Compound  Symmetry  System  Method  Remark  Result
Sr2MgWO6  Fm-3m  (100) slab, from the bulk band edges  ML-HSE06  -  E_vac − E_VBM 5.48 eV
Zn4CrFe6Pd3Au  P2/m  -  ML-r²SCAN  -  incompressibility 147 GPa
a-SiO2–La2O3–Y2O3–Al2O3 (62.1 mol% SiO2, 25.5 mol% La2O3, 6.9 mol% Y2O3, 5.5 mol% Al2O3)  -  -  ML-r²SCAN  a learned potential made the glass  estimated band gap including tail states 4.54 eV
Ca2Ga3Ge  Pccm  -  ML-r²SCAN  -  incompressibility 55 GPa